amorphous (ZrO2)0.913(Y2O3)0.06(Al2O3)0.027 | ML-r2SCAN+rVV10 (remark: a learned potential made the glass) | volumetric mass density: 5.40 g/cm^3
U2Pd3Si in R-3m, #166 | ML-r2SCAN, from the Fermi surface | directionally averaged Drude plasma energy: 2.43 eV
Cu3SiGe4O13 in R32 | ML-r2SCAN+rVV10 | predicted bandgap energy: 1.85 eV
amorphous SiO2/HfO2 with a mixed-oxide dipole layer (75% Ca, 25% Eu) | ML-r2SCAN (remark: a learned potential made the glass; this method failed a lab check; the HfO2 is largely crystalline) | Vth change: -0.768 V